Estimates for ideal, clean interfaces

ZrRh3(110)/SrH2(100) stack / ML-predicted r2SCAN+rVV10 (remark: this method failed a lab check: work of separation) / interface separation energy: 2.3 J/m2
V3Si(110)/ScSi(010) stack / ML-predicted r2SCAN+rVV10 / interface separation energy: 3.3 J/m2
Mo-ended Mo2B(001)/Sc(0001) interface / ML-predicted r2SCAN+rVV10 (remark: this method has passed no lab check, and failed one on pairs that react) / work of interfacial separation per unit area: 4.1 J/m2
P63/mmc Ru2B3(10-12) on Cmcm InVO4(010) / ML-predicted r2SCAN+rVV10 (remark: this method failed a lab check: work of separation) / interface separation energy: 1.8 J/m2
LuRh2(111)/LaNi2(111) stack / ML-predicted r2SCAN+rVV10 / interface separation energy: 3.9 J/m2
TiIr3(110)/ZrRu(110) stack / ML-predicted r2SCAN+rVV10 / interface separation energy: 5.3 J/m2
TaC(100)/rhombohedral MoS2(0001) stack / ML-predicted r2SCAN+rVV10 (remark: this method failed a lab check: work of separation) / interface separation energy: 0.7 J/m2
Co2MnGa(110)/SrNb4O6(001) stack / ML-predicted r2SCAN+rVV10 / interface separation energy: 1.8 J/m2